Compound	Symmetry	System	Theory	Remark	Result
W(110)/N-terminated TaN(112̄1) (ε-TaN type) interface	-	-	ML-r2SCAN+rVV10	this method failed a lab check	contact angle 88 deg
C10H20O2Si	P-1	-	ML-r2SCAN+rVV10 shifted to the HSE06 gap	-	optical anisotropy Δn (589 nm) 0.045
Sr₂BaAs₂	#164	native arsenic interstitial, at the chemical potential limit most favorable to the defect	ML-r2SCAN+rVV10 with HSE06 band edges	further charges may be stable	defect formation energy ΔHD,q (q = -1, EF = EV) 3.38 eV
amorphous Si69B23N8	-	-	ML-DFT-r2SCAN	a learned potential made the glass	average bond length d_avg 2.294 Å